Compound, Space group, Functional, Reflectance R (hν < E_g)
KNpVO6, C2, ML-HSE06, 0.080
CsDyZnO3, No. 63, ML-HSE06, 0.084
Sr3MgTiWO9, No. 186, ML-r²SCAN, 0.115
Ac2WO6, No. 29, ML-r²SCAN, 0.118
Sn2GeB4O11, No. 46, ML-HSE06, 0.078
Nb2Co2AlSb, No. 122, ML-HSE06, 0.405
AgMgInF6, No. 163, ML-r²SCAN, 0.0413
YScO3, R3m, ML-HSE06, 0.100
NaCr2MoF6, No. 225, ML-r²SCAN+U and HSE06, 0.0555
KTmS2, No. 166, ML-HSE06, 0.124
KRbMnV2O7, No. 9, ML-HSE06, 0.070
Sm2CuGe2O8, No. 8, ML-r²SCAN, 0.106